Surrogate-model predictions

* KLuS2 (0001) [R-3m] covered by CdBr2 (0001) [P6_3mc]: ML-estimated r²SCAN+rVV10 separation work 0.27 J/m²
* GaAsO4 (01-12) [P3_121] covered by FeNi3 (110) [Pm-3m]: ML-estimated r²SCAN+rVV10 (remark: this method failed a lab check: work of separation) separation work 1.85 J/m²